Machine-learning estimates, not calculations

{"formula": "Hf0.5Zr0.5O2 in hafnia's polar orthorhombic form, with Hf and Zr in alternate (001) planes", "case": "nearest-neighbour configuration of W at a site normally held by Hf and the Ca_Hf substitutional defect", "xc": "ML-HSE06", "energy lowering upon pairing, Ca_Hf(-2) + W_Hf(-1) → Ca_Hf–W_Hf(-3) [eV]": -0.21}
{"formula": "wurtzite GaN", "case": "1NN complex of a single W atom replacing Ga with a single Ga vacancy", "xc": "estimated HSE06", "remark": "shallow levels aren't counted", "ε(0/-1) above the valence band maximum [eV]": 2.6}
{"formula": "Cu2O", "sg": "Pn-3m", "case": "diffusing Cr interstitials with charge +1, cuprite", "xc": "ML-r2SCAN", "migration energy [eV]": 0.5}
{"formula": "monoclinic HfO2", "case": "B_Hf substitutional defect paired with one Ca atom in place of a host Hf atom at nearest-neighbour distance", "xc": "ML-predicted HSE06", "remark": "shallow levels aren't counted", "-1/-3 thermodynamic level (from VBM) [eV]": 1.92}
{"formula": "3C-SiC", "sg": "F-43m", "case": "Au atom occupying a Si site paired with a Te_Si substitution", "xc": "ML-HSE06", "binding energy with pair and constituents neutral [eV]": 3.75}
{"formula": "zinc-blende InP", "case": "+1 state of Al on interstitial sites", "xc": "ML-predicted r2SCAN", "activation energy for migration [eV]": 1.26}
{"formula": "alpha-Al2O3", "sg": "R-3c", "case": "O_Al-Y_Al complex", "xc": "estimated HSE06", "binding energy (positive if they attract) (Fermi level at the conduction band's bottom) [eV]": 2.26}
{"formula": "GaAs", "sg": "F-43m", "case": "Na hopping via vacancies, zinc-blende, on Ga's site, paired with a vacancy of Ga, charge -5", "xc": "ML-predicted HSE06", "migration enthalpy [eV]": 2.17}
{"formula": "CdTe", "sg": "F-43m", "case": "interstitial Be atoms in the +2 charge state, zinc-blende", "xc": "surrogate r2SCAN", "migration barrier [eV]": 0.67}
{"formula": "hafnon, HfSiO4", "case": "Cd-on-Hf substitution adjacent to substitutional Zr on the Hf site", "xc": "surrogate HSE06", "pair binding energy at total charge -2 [eV]": 0.08}
{"formula": "wurtzite AlN", "sg": "P63mc", "case": "Ta_Al-K_i complex", "xc": "estimated HSE06", "neutral-state association energy [eV]": 1.41}
{"formula": "2H-WS2", "case": "Al_W-Ta_W complex", "xc": "ML-HSE06", "pair binding energy at total charge -3 [eV]": -1.03}